Learned estimates of DFT results

ML-HSE06 on a learned potential's paths run on C22H16Cl2CuN8O8 (P-1), vacancy-mediated C self-diffusion, ion charge: 2, path: the easiest finished: migration barrier = 1.14 eV
ML-r2SCAN+rVV10 run on MgIn2O2F4 (P42/mnm) finished: bulk modulus = 128 GPa
ML-HSE06 run on V2O5 (Cc), interstitial H (remark: further charges may be stable) finished: transition level above valence band (+1/0) = 2.42 eV
ML-r2SCAN+rVV10 run on Sb (0001)/C-terminated MoC (0001) (tungsten carbide type) (remark: this method failed a lab check) finished: work of separation = 1.80 J/m²
ML-r2SCAN run on amorphous Cu46Si31Sr23 oxide (remark: a learned potential made the glass) finished: formation energy = -2.52 eV/atom
ML-r2SCAN run on a-HfO2 with an In3Mo metal gate (remark: a learned potential made the glass; this method failed a lab check) finished: effective work function = 3.98 eV
ML-r2SCAN+rVV10 with HSE06 band edges run on Mg(0001) on NaTaO3(001) (orthorhombic perovskite structure) finished: electron barrier = -0.16 eV
ML-r2SCAN run on NaCa2Mg6Cd2P7 (P42nm) (remark: without LO-TO splitting) finished: highest zone-center phonon = 374 cm⁻¹
ML-r2SCAN and r2SCAN+rVV10 run on CsBiS2 (R-3m) finished: static dielectric constant = 48.9
ML-r2SCAN+rVV10 run on CdSn2GeSe4(0001) surface (R3m), from the bulk band edges finished: ionization energy = 4.50 eV
ML-r2SCAN run on Li6Ga5N7 (F-43m), (211) surface finished: surface energy = 1.65 J/m²
ML-HSE06 run on Hf3Nb6Cr2O27(-212) surface (P-1), from the bulk band edges finished: ionization energy = 9.04 eV
ML-r2SCAN+rVV10 run on amorphous La41Ta36Hf19Al4 oxide (remark: a learned potential made the glass) finished: Young's modulus = 95 GPa
ML-r2SCAN+rVV10 run on KGaSe2 (I-42d), neutral point defect V_{K}, potassium-rich environment finished: formation energy = 3.57 eV
ML-r2SCAN+rVV10 with HSE06 band edges run on Pm-3m ZrRu(110) on P-43m Cu3TaS4(110) (remark: this method failed a lab check) finished: electron barrier = 0.96 eV
ML-r2SCAN+rVV10 run on Au (001)/Pd-terminated PdCoO2 (0001) (delafossite type) (remark: this method failed a lab check) finished: work of separation = 3.46 J/m²
ML-r2SCAN with HSE06 band edges run on TiCr2–F-terminated diamond (111) interface (remark: this method failed a lab check) finished: electron barrier = 0.74 eV
ML-HSE06 with spin–orbit coupling run on junction between In0.3125Al0.6875As0.3125P0.6875 and AlGaAs (81.25% Al), pseudomorphic on GaAs(001) (remark: this method failed a lab check) finished: electron barrier from the first layer into the second = 0.13 eV
ML-r2SCAN run on Zn7Ni14Sb8Se3S28 (Pmmm) finished: formation energy = -0.53 eV per atom
ML-HSE06 with spin–orbit coupling run on junction between In0.4375Ga0.5625As0.5P0.5 and AlGaAs (18.75% Al), pseudomorphic on InP(001) (remark: this method failed a lab check) finished: hole barrier from the first layer into the second = -0.16 eV
ML-r2SCAN with HSE06 band edges run on NiGeN2 (P4332), point defect N_{Ge} (remark: further charges may be stable) finished: transition level above valence band (0/-1) = 1.67 eV
ML-r2SCAN+rVV10 with HSE06 band edges run on cubic HgF2 (110) on a tetragonal BaTe2 (112) substrate finished: valence offset (film less substrate) = -2.79 eV
ML-r2SCAN run on NiLu (Cmcm), neutral point defect V_{Lu}, lutetium-rich environment finished: formation energy = 3.31 eV
ML-r2SCAN+U run on RaY3TiV3O14 (P1) finished: shear modulus = 51 GPa
ML-r2SCAN+rVV10 with HSE06 band edges run on Pd (111)/SnO2 (110) (rutile type) finished: electron barrier = 0.22 eV
ML-r2SCAN+rVV10 with HSE06 band edges run on Ia-3 Dy2O3(110) on P-62m SrP(10-10) (remark: 4f levels left out) finished: valence offset (film less substrate) = -3.57 eV
ML-r2SCAN+rVV10 run on Sr2O(CN2) (C2/c) finished: bulk modulus = 71 GPa
ML-r2SCAN run on NaSr3SiS3 (Pban) finished: formation energy = -1.80 eV per atom
ML-r2SCAN with HSE06 band edges run on HfZn2–AlGaN2 (0001) interface (remark: this method failed a lab check) finished: electron barrier = 0.87 eV
ML-r2SCAN+rVV10 with HSE06 band edges run on P212121 BaGeO3(001) on I41/amd ScVO4(100) finished: valence offset (film less substrate) = 0.03 eV
ML-r2SCAN, quasi-harmonic to first order run on BaPt (P63/mmc) finished: mean linear thermal expansion at 300 K by r2SCAN = 13.3 10⁻⁶/K
ML-HSE06+D3 run on InSi2BP4 (I-42m) finished: predicted band gap = 0.53 eV